crystalline Cu3TaN4 on amorphous Al2O3 with 7 O/nm² between them by ML-r²SCAN (remark: a learned potential made the glass) → unrelaxed interfacial separation energy per unit area 2.23 J m-2
HfGe2O6(110) surface (space group C2/c, No. 15), from the bulk band edges by ML-r²SCAN → ionisation energy 7.92 eV